# Output of a DFT surrogate for real and hypothetical materials (not first-principles results)

When amorphous As15Ge14Si17Se37Te17 is calculated with ML-r2SCAN+D3 (remark: a learned potential made the glass), the formation energy per atom (ΔEf) is -0.13 eV per atom.
When the (001) facet of lead sulfide PbS3 (P21/m) (from the bulk band edges) is calculated with ML-r2SCAN+rVV10, the valence band maximum below the vacuum level is 4.76 eV.